Estimates for ideal, clean interfaces

Crystal	Method	Remark	W<sub>sep</sub> [J/m2]
Nb(110) on top of CuAlTe<sub>2</sub>(001)	surrogate r²SCAN+rVV10	this method failed a lab check: work of separation	2.1
BaSb<sub>2</sub>O<sub>6</sub>(10-12) on top of GaP(100)	surrogate r²SCAN+rVV10	-	2
ThTe(110) on top of TaSi<sub>2</sub>(10-10)	surrogate r²SCAN+rVV10	-	2.5
BaNbO<sub>3</sub>(100) on top of AlAs(100)	surrogate r²SCAN+rVV10	this method failed a lab check: work of separation	1.9
I4/mmm La2BiO2(103) on Cmcm BaZnOS(010)	surrogate r²SCAN+rVV10	this method failed a lab check: work of separation	0.6
body-centered cubic W(110) on top of KBr(100)	surrogate r²SCAN+rVV10	this method failed a lab check: work of separation	0.4
SrZn<sub>2</sub>P<sub>2</sub>(0001) on top of hexagonal MoS<sub>2</sub>(0001)	surrogate r²SCAN+rVV10	-	0.4
RuAl<sub>2</sub>(111) on top of SrTe(100)	surrogate r²SCAN+rVV10	-	0.7
Fm-3m Au(100) on Pm-3m FeRh(110)	surrogate r²SCAN+rVV10	-	3.5
Sb(0001) on top of Hf<sub>5</sub>Te<sub>4</sub>(110)	surrogate r²SCAN+rVV10	-	0.5
Mo<sub>3</sub>Si(100) on top of HfN(100)	surrogate r²SCAN+rVV10	-	3
TaNi<sub>3</sub>(010) on top of LaP(100)	surrogate r²SCAN+rVV10	this method failed a lab check: work of separation	3.4
CdSnP<sub>2</sub>(110) on top of RbGeI<sub>3</sub>(110)	surrogate r²SCAN+rVV10	-	0.3
CdAs<sub>2</sub>O<sub>6</sub>(10-10) on top of MgO(100)	surrogate r²SCAN+rVV10	-	0.9
TiB<sub>2</sub>(0001) on top of Co<sub>2</sub>Al<sub>9</sub>(101)	surrogate r²SCAN+rVV10	-	4.5
I4/mmm Mn2Au(110) on I4/mcm Mo5Ge3(110)	surrogate r²SCAN+rVV10	-	3.1
Pm-3m CoGa(110) on Fm-3m LiBr(100)	surrogate r²SCAN+rVV10	this method failed a lab check: work of separation	0.3
Al(100) on top of Mo<sub>2</sub>B(211)	surrogate r²SCAN+rVV10	-	3.9
Im-3m Na(100) on P42/m PdS(001)	surrogate r²SCAN+rVV10	this method failed a lab check: work of separation	1.5
TiAl(101) on top of ZnSnAs<sub>2</sub>(110)	surrogate r²SCAN+rVV10	this method failed a lab check: work of separation	1.8
CuS(0001) on top of NiSi<sub>2</sub>(111)	surrogate r²SCAN+rVV10	-	2
ε-GaSe(0001) on top of BaPdS<sub>2</sub>(010)	surrogate r²SCAN+rVV10	-	0.3
CuPN<sub>2</sub>(101) on top of PbTe(100)	surrogate r²SCAN+rVV10	-	1.4
Ir(001) on Ta2B(101) (CuAl2 structure)	surrogate r²SCAN+rVV10	this method has passed no lab check, and failed one on pairs that react	6.2